Estimates for ideal, clean interfaces

We ran estimated r²SCAN+rVV10 on a P-3m1 SrMg2As2 (0001)/Fm-3m AgCl (100) stack and found that its work of separation is 1.1 J/m2.